Predictions of a model fitted to DFT for real and hypothetical materials (not first-principles results):

Q: What does ML-r²SCAN give for U and O on each other's sites in HfZrUPb3O10 (Pbam) (charge: 0)?
A: The formation energy of a pair of neighbouring anti-site defects is 8.51 eV.

Task: estimate the ML-r2SCAN+rVV10 with HSE06 band edges result for Sc on Mg's site in BaMg2Bi2 (P-3m1) (remark: further charges may be stable).
Answer: (+/0) charge transition level above the VBM 0.98 eV

Q: What does ML-r2SCAN with HSE06 band edges give for the GdB₂/N-terminated diamond(001) contact (remark: this method failed a lab check; 4f levels left out)?
A: The Schottky barrier height for electrons is 3.29 eV.

Task: estimate the ML-r2SCAN with HSE06 band edges result for the La₃Sn₇/GaAs(110) contact (remark: this method failed a lab check).
Answer: Schottky barrier height for electrons 0.68 eV

Task: estimate the ML-HSE06 result for the monoclinic Ba₂Fe₂GeO₇(100) surface (P2₁, monoclinic) (from the bulk band edges).
Answer: ionization potential (IP) 4.56 eV

Q: What does ML-r2SCAN+rVV10 give for Fm-3m Co(110) on F-43m BeTe(110) (remark: this method failed a lab check)?
A: The work per unit area to separate the interface into two free surfaces is 1.87 J/m2.

Task: estimate the ML-r2SCAN+rVV10 result for amorphous Ca52Pb38La10 oxide (remark: a learned potential made the glass).
Answer: modulus of elasticity 48.2 GPa

Task: estimate the ML-r2SCAN+rVV10 with HSE06 band edges result for P6/mmm YSi₂(101̄0) on top of Pm3̄m SrZrO₃(110), fit 3 (remark: this method failed a lab check).
Answer: Schottky barrier height for electrons 0.98 eV

Task: estimate the ML-HSE06 result for the point defect Al(Zn) in cubic ZnTe (F4̄3m, cubic) (remark: further charges may be stable).
Answer: (+/0) charge transition level above the VBM 2.25 eV

Q: What does ML-r2SCAN+rVV10 give for bilayer CrSb₂S₇ (remark: this method failed a lab check)?
A: The energy per unit area required to separate the layers is 0.291 J/m2.

Task: estimate the ML-r2SCAN+rVV10 result for orthorhombic CuInSeS (I2₁2₁2₁, orthorhombic).
Answer: direction-averaged phonon thermal conductivity of the isotopically pure crystal at 300 K from the Boltzmann transport equation with r2SCAN 6.3 W m⁻¹ K⁻¹

Q: What does ML-r²SCAN give for the orthorhombic Cd₂BeO₃(100) surface (Imm2, orthorhombic)?
A: The ionization potential (IP) is 5.81 eV.